{"compound": "tetragonal SrTi2Nb2O6", "space_group": "P4/mmm, no. 123", "method": "ML-HSE06", "predicted band gap E_g [eV]": 0.0}
{"compound": "La3Y7Al6Ga7Au3", "space_group": "I-4", "method": "ML-r2SCAN", "bulk elastic modulus [GPa]": 75}
{"compound": "amorphous Al–Ba–Sr–Ca–O–N (31.4 at.% Al, 8 at.% Ba, 4.2 at.% Sr, 3.3 at.% Ca, 34.6 at.% O and 18.6 at.% N)", "method": "ML-r²SCAN+rVV10", "remark": "a learned potential made the glass", "ΔE_f [eV atom⁻¹]": -2.5}
{"compound": "monoclinic InRuO4", "space_group": "P2/c, no. 13", "method": "ML-r²SCAN and HSE06", "static dielectric constant": 19}